Learned estimates of DFT results for known or invented materials (not simulated directly).

[ML-r2SCAN] monoclinic SrS2O7 (strontium disulfate) in P21/c, (001) surface: specific surface energy = 0.26 J/m^2
[ML-r²SCAN+rVV10 with HSE06 band edges] SnO(001) (P4/nmm)/Mg3Nb6O11(0001) (P-3m1) heterojunction: valence band step from Mg3Nb6O11 to SnO = 0.06 eV
[ML-r2SCAN] orthorhombic CuMgPtO4 in Imma: electron effective mass = 3.3 m_e
[ML-HSE06] orthorhombic Y3O2(BO3) in P21212: estimated band gap Eg = 2.16 eV
[ML-r2SCAN] Rh4Au3Ga in P4/mmm: compression modulus = 200 GPa
[ML-r²SCAN+U] Sn7Zr2O9 in P-62m: shear elastic modulus = 30.5 GPa
[ML-r²SCAN+rVV10] orthorhombic SrCdGeS4 in Ama2: valence-band hole effective mass = 1.21 m_e
[ML-HSE06] Mg7SnBi3Se9F7 in P-1: estimated band gap Eg = 1.22 eV
[ML-r²SCAN+rVV10 with HSE06 band edges] SrZn2P2(0001) (P-3m1)/FeS2(100) (Pa-3) heterojunction: valence band step from FeS2 to SrZn2P2 = 1.32 eV
[ML-r²SCAN+rVV10] monolayer ZrNCl on ZrTe2: work of separation without relaxation = 0.21 J/m^2
[ML-r2SCAN] Sr2Y3BCN2O7 in P4/nmm, at 300 K: isotopically pure κph = 2.32 W/(m K)
[ML-HSE06] orthorhombic AsVO5 (001) surface in P212121, from the bulk band edges: IP = 10.18 eV
[ML-r²SCAN+rVV10] bilayer LaHBr2 (remark: this method failed a lab check): work of adhesion (Wad) = 0.212 J/m^2
[ML-r²SCAN with HSE06 band edges] rhombohedral Sr3TaGaO7 in R-3m, Tb incorporated on the Sr sublattice (Tb_Sr), in the growth that favours it most (remark: further charges may be stable): defect formation enthalpy with the Fermi energy at midgap = 0.02 eV
[ML-r²SCAN+rVV10 with HSE06 band edges] F-43m AgI(110) on F-43m Li2AgSb(110): valence band step from Li2AgSb to AgI = -2.23 eV
[ML-HSE06 + SOC] In0.5Al0.125Ga0.375Sb/Hg0.1875Mg0.8125Te on CdTe(001) (remark: this method failed a lab check): valence band step from Hg0.1875Mg0.8125Te to In0.5Al0.125Ga0.375Sb = 1.13 eV
[ML-r²SCAN with hybrid band edges] amorphous Nb0.9Mg0.1O2.35 on 4H-SiC (remark: a learned potential made the glass; this method failed a lab check): conduction band step from 4H-SiC to Nb0.9Mg0.1O2.35 = -0.17 eV
[ML-r2SCAN] monoclinic Bi8IrO15 in Cm: compression modulus = 54 GPa
[ML-r²SCAN+rVV10 with HSE06 band edges] Ta2O5(110) with a Rh(001) overlayer: n-SBH = 2.04 eV
[ML-r²SCAN+rVV10] tetragonal CaCdO2 (112) surface in P-4m2: specific surface energy = 1.09 J/m^2
[ML-r2SCAN] hexagonal LiUO2 in P63/mmc, one lithium and one uranium atom with their lattice sites swapped, charge: 0: ΔE for site exchange of a nearby atom pair = 2.18 eV
[ML-r2SCAN] Cr3Mo on amorphous Al2O3 with 2 O/nm² between them (remark: a learned potential made the glass; this method failed a lab check): WF_eff = 4.17 eV
[ML-r2SCAN] crystalline MoPtN2/HfO2 interface (remark: a learned potential made the glass): ideal work of separation with unrelaxed surfaces = 2.16 J/m^2
[ML-r²SCAN+rVV10 with HSE06 band edges] NaF(110) with an Al(001) overlayer: n-SBH = 2.02 eV